A machine-learned model estimated all of the following values to approximate the stated functional; they are not calculations or measurements. Some random noise has been added.

The ML-r2SCAN prediction for the work of separation of WSi₂(001) covered first with an amount of S equivalent to 0.20 ML and then with Cu(111) (remark: not checked against measurements) is about 1.4 J/m2.
According to ML-r2SCAN, the segregation energy (energy change on moving the dopant from inside the semiconductor to its most stable interface site) for an interstitial Fe atom at the interface of Ge(110) with an overlayer of HfSi₂ (remark: an idealized interface) equals -3.9 eV.
The ML-HSE06 functional places the pairing energy (neutral defects, > 0 is attractive) for a Co-for-Cd substitution complexed with an Ag-for-Cd substitution in CdTe at 0.7 eV.
The table lists the ML-r2SCAN dopant segregation energy for interstitial N located at the Si(001)/HfRh (relaxed from COD 1522742) boundary (remark: an idealized interface) as -2.15 eV.
In the case of the Rh(111)/Pt-terminated PtCoO₂(0001) interface with C at 0.43 monolayer coverage (remark: this method has passed no lab check, and failed one on pairs that react), the separation energy per unit area (after relaxation, impurity kept on the side that minimizes the energy) from ML-r²SCAN+rVV10 is 4.9 J/m2.
Density functional theory with ML-r²SCAN+rVV10 puts the relaxed work of adhesion for Pt(111) on α-cristobalite-structured SiO₂(001) with an amount of O equivalent to 1/2 ML between them (remark: this method failed a lab check: a work of adhesion's change between two substrates) at about 1.56 J/m2.
This section concerns a gold–oxygen defect pair (Au_i–O_i) in Si, whose E_bind (neutral pair from neutral constituents, energy cost of separating the pair) in ML-HSE06 is 0.42 eV.
